Rough figures, taken from calculations and perturbed at random

ferroelectric orthorhombic HfO2, nearest-neighbor pair of a titanium atom occupying a hafnium site and substitutional magnesium on the hafnium sublattice
functional: approximate HSE06
remark: the host may rearrange around Mg_Hf–Ti_Hf(0); the host may rearrange around Mg_Hf(0)
binding energy for all-neutral constituents: 1.1 eV